Machine-learning estimates, not calculations

ML-r2SCAN+rVV10 run on Sr2Nb5O9 (001) on Ta2B (211) finished: interface separation energy = 2.28 J/m²